Surrogate-model predictions

- ZrMo2(100) (Fd-3m) grown on PtSe2(0001) (P-3m1): ML-r2SCAN+rVV10 ideal work of separation 2.79 J m-2
- Ti(0001) (P63/mmc) grown on CoSn(0001) (P6/mmm): ML-r2SCAN+rVV10 ideal work of separation 5.12 J m-2
- Im-3m Cs(100) on P4/mmm CoPt(001): ML-r2SCAN+rVV10 ideal work of separation 1.33 J m-2
- TiTe2(0001) (P-3m1) grown on WC(11-20) (P-6m2): ML-r2SCAN+rVV10 ideal work of separation 1.2 J m-2
- R-3m CaCN2(01-12) on P21/m HfSe3(001): ML-r2SCAN+rVV10 ideal work of separation 0.38 J m-2
- Ni3S2(21-31) (R32) grown on CaCl2(010) (Pnnm): ML-r2SCAN+rVV10 (remark: this method failed a lab check: work of separation) ideal work of separation 0.45 J m-2
- TlAgTe(100) (Pnma) grown on MgPdF6(01-12) (R-3): ML-r2SCAN+rVV10 ideal work of separation 0.81 J m-2
- W(110) (Im-3m) grown on Sr2NBr(10-14) (R-3m): ML-r2SCAN+rVV10 (remark: this method failed a lab check: work of separation) ideal work of separation 1.38 J m-2
- Nb2C(011) (Pnma) grown on ZnRh2O4(111) (Fd-3m): ML-r2SCAN+rVV10 (remark: this method failed a lab check: work of separation) ideal work of separation 3.54 J m-2
- Al(111) on TaN(001) (rock salt structure): ML-r2SCAN+rVV10 (remark: this method has passed no lab check, and failed one on pairs that react) ideal work of separation 2.08 J m-2
- Hf2Ge(211) (I4/mcm) grown on NiSb2(010) (Pnnm): ML-r2SCAN+rVV10 ideal work of separation 2.09 J m-2
- P63/mmc K3P(10-10) on P63/mmc WS2(0001): ML-r2SCAN+rVV10 ideal work of separation 0.44 J m-2
- Fm-3m Co2MnSi(110) on Fm-3m CaSe(100): ML-r2SCAN+rVV10 (remark: this method failed a lab check: work of separation) ideal work of separation 0.85 J m-2
- TiAl3(112) (I4/mmm) grown on RbO(011) (Immm): ML-r2SCAN+rVV10 (remark: this method failed a lab check: work of separation) ideal work of separation 0.38 J m-2
- ZrB2(10-11) (P6/mmm) grown on YbIn(111) (Pm-3m): ML-r2SCAN+rVV10 ideal work of separation 2.61 J m-2
- Fm-3m Au(100) on P42/mnm CoGa3(001): ML-r2SCAN+rVV10 ideal work of separation 2.68 J m-2
- R-3m PtCoO2(0001) on Fm-3m ZrB12(110): ML-r2SCAN+rVV10 ideal work of separation 5.82 J m-2
- NbIr(110) (P4/mmm) grown on YGe3(001) (Cmcm): ML-r2SCAN+rVV10 ideal work of separation 3.84 J m-2
- Fm-3m Au(110) on Pnma NiGe(001): ML-r2SCAN+rVV10 ideal work of separation 2.26 J m-2
- NbRu(111) (P4/mmm) grown on MnGa(001) (P4/mmm): ML-r2SCAN+rVV10 ideal work of separation 4.17 J m-2
- Ag(100) (Fm-3m) grown on Y5Ge3(0001) (P63/mcm): ML-r2SCAN+rVV10 ideal work of separation 2.14 J m-2
- P4/mmm TiAlN2(001) [rock salt (100)] on Fm-3m Au(111): ML-r2SCAN+rVV10 ideal work of separation 2.14 J m-2
- Fm-3m GdSb(100) on P6/mmm CoSn(0001): ML-r2SCAN+rVV10 ideal work of separation 2.23 J m-2
- TiIr3(100) (Pm-3m) grown on Fe(100) (Im-3m): ML-r2SCAN+rVV10 ideal work of separation 4.77 J m-2